Machine-learning estimates, not calculations

{"compound": "monoclinic HfO2", "space_group": "P21/c", "system": "(C_i–Li_Hf) defect complex", "method": "ML-estimated HSE06", "remark": "shallow levels aren't counted", "ε(+/3+) − E_v [eV]": 0.79}
{"compound": "ZrHfO4", "space_group": "Pc", "system": "(Ta_Zr–Si_Hf) defect complex, chemically ordered alloy", "method": "ML-HSE06", "remark": "shallow levels aren't counted", "ε(2-/-) − E_v [eV]": 5.12}
{"compound": "MgO", "system": "(Y_Mg–Sc_Mg) defect complex", "method": "ML-predicted HSE06", "remark": "shallow levels aren't counted", "ε(+/2+) − E_v [eV]": 5.63}
{"compound": "4H-SiC", "system": "(Ga_Si–F_Si) defect complex", "method": "ML-HSE06", "remark": "shallow levels aren't counted", "ε(-/0) − E_v [eV]": 2.35}
{"compound": "AlN", "system": "(V_Al–Fe_Al) defect complex", "method": "estimated HSE06", "remark": "shallow levels aren't counted", "ε(-/0) − E_v [eV]": 1.92}
{"compound": "Si2N2O", "space_group": "Cmc21", "system": "(Sn_Si–Mg_Si) defect complex", "method": "surrogate HSE06", "remark": "shallow levels aren't counted", "ε(2-/-) − E_v [eV]": 2.22}
{"compound": "alpha-quartz SiO2", "space_group": "P3221", "system": "(Cu_i–As_Si) defect complex", "method": "ML-HSE06", "remark": "shallow levels aren't counted", "ε(+/2+) − E_v [eV]": 2.25}
{"compound": "beta-Si3N4", "system": "(Zr_Si–Te_N) defect complex", "method": "estimated HSE06", "remark": "shallow levels aren't counted", "ε(2-/-) − E_v [eV]": 5.37}
{"compound": "Si", "system": "(O_i–Br_Si) defect complex", "method": "ML-estimated HSE06", "remark": "shallow levels aren't counted", "ε(2+/3+) − E_v [eV]": 0.25}
{"compound": "θ-Al2O3", "space_group": "C2/m", "system": "In on Al's site next to N on O's site", "method": "surrogate HSE06", "remark": "shallow levels aren't counted", "ε(+/2+) − E_v [eV]": 0.45}
{"compound": "GaN", "system": "(V_N–Hf_Ga) defect complex", "method": "ML-estimated HSE06", "remark": "shallow levels aren't counted", "ε(+/2+) − E_v [eV]": 2.14}
{"compound": "zircon-type HfSiO4", "system": "(V_O–Mg_Hf) defect complex", "method": "ML-HSE06", "remark": "shallow levels aren't counted", "ε(4-/2-) − E_v [eV]": 7.19}